Estimated by a model fitted to DFT

According to surrogate r²SCAN+rVV10, titanium ditelluride (0001) on molybdenum disilicide (110) has an interfacial work of separation of 1.02 J/m2.

At the surrogate r²SCAN+rVV10 level, F-43m LiZnN(110) on P2/c InTaO4(010) shows an interfacial work of separation of 1.44 J/m2.